These calculated values have been blurred a little, so none is exact

polar orthorhombic HfO2, F on O's site next to a vacancy of O / approximate HSE06 / binding energy (positive if they attract) (F_O(+1) + v_O(-2) → F_O–v_O(-1)): 0.51 eV
wurtzite AlN, S substituting for N paired with Zn at an Al site / approximate HSE06 / binding energy (positive if they attract) (S_N(+1) + Zn_Al(-1) → S_N–Zn_Al(0)): 1.2 eV
HfZrO4 in Pc, vacant oxygen site, an ordered alloy / approximate HSE06 / position of the 0/-1 level above the VBM: 5.65 eV
wurtzite GaN, complex of an Al atom occupying a Ga site and O at a N site / approximate HSE06 / complex binding energy with E_F at mid-gap: -0.04 eV
silicon, first-neighbour pair formed by the Au_Si substitutional defect and a single P atom replacing Si / approximate HSE06 / location of ε(+1/0) above the valence band edge: 0.52 eV
4H-SiC in P63mc, single Ti atom replacing Si in the first coordination shell of an extra H atom between lattice sites / approximate HSE06 / binding energy of the neutral pair: 1.15 eV
SiO2, interstitially diffusing Au in the -1 charge state, α-quartz / approximate r2SCAN / migration energy (along [0 0 1]): 0.33 eV
monoclinic ZrO2 in P21/c, complex of a C atom occupying an O site and substitutional Ca on the Zr sublattice / approximate HSE06 / ε(-1/-2) above the valence band maximum: 3.91 eV
α-Al2O3, C on the O sublattice adjacent to Y on the Al sublattice / approximate HSE06 (remark: C_O–Y_Al(-2) has rearranged away from the named sites) / energy lowering upon pairing, C_O(-2) + Y_Al(0) → C_O–Y_Al(-2): 0.73 eV